tetragonal Rh₂Ir₅Ga₆Cr₄ (space group P4/m), (210) face
functional: ML-r2SCAN meta-GGA
surface energy per unit area: 1.9 J m-2

monoclinic VZr₃Ca₂₄N₁₉ (space group P2₁/c)
functional: ML-r2SCAN meta-GGA
direction-averaged coefficient of linear thermal expansion (CLTE) at 300 K: 10 ×10⁻⁶ K⁻¹

hexagonal Zn₃Mn₂Zr₃ (space group P6₃/mmc)
functional: ML-r2SCAN meta-GGA
bulk elastic modulus: 97 GPa

amorphous Sb-S-Te-Se (25 at.% S, 21 at.% Te and 21 at.% Se, balance Sb)
functional: ML-r2SCAN with HSE06's shift
remark: a learned potential made the glass; this method failed a lab check
estimated Tauc gap: 1.1 eV